Provenance: each value below was estimated by a machine-learned model emulating the named method, and none was calculated or measured. Some random noise has been added.

Turning to Lu on Si (111) with Be occupying one Si site at the interface (remark: an idealized interface), the ML-estimated DFT (r2SCAN) interface segregation energy (referenced to the dopant inside the semiconductor, negative if the best interface site attracts it) amounts to -1.9 eV.
Within the ML-estimated DFT (r2SCAN) approximation, the work of separation after relaxation for Pb (001)/Si-terminated A15-type Mo3Si (110) with C at 11.9 atoms per nm² between film and substrate (remark: not checked against measurements) takes the value 0.48 J m-2.
Using ML-estimated hybrid DFT (HSE06), we find that the binding energy (positive if they attract) (between neutral defects) for the Ru–vacancy complex (Ruᵢ–V_O) in rutile titania is 0.6 eV.
ML-estimated DFT (r2SCAN) predicts the segregation energy (energy change on moving the dopant from inside the semiconductor to its most stable interface site) for the CoSi (FeSi type)/Ge (111) interface with an extra Hf atom between lattice sites (remark: an idealized interface) to be -2.97 eV.
The ML-estimated r2SCAN+rVV10 relaxed work of separation (impurity left on the energetically preferred surface) for Re (0001) on rutile-type SnO2 (101) with N at 12.9 atoms per nm² between them (remark: this method failed a lab check: a work of adhesion's change between two substrates) is 1.1 J m-2.
Applied to S substituting for Si at the Si (110) face beneath a layer of ZrW2 (remark: an idealized interface), ML-estimated DFT (r2SCAN) gives the bulk-to-interface segregation energy as about -2.9 eV.
